Values estimated by a neural network for materials that may not exist (not simulated directly).

| Crystal | Symmetry | System | Functional | Remark | Formation energy with Fermi level at valence band top (charge 0) [eV] |
|---|---|---|---|---|---|
| germanium diselenide | Fdd2 | point defect B_Ge, optimal growth conditions for forming the defect | ML-r2SCAN+rVV10 with HSE06 band edges | further charges may be stable | 1.22 |